Estimated by a model fitted to DFT

cubic LaTe(100)/orthorhombic Pd2B(010) stack | ML-predicted r2SCAN+rVV10 | work of separation 2.17 J/m^2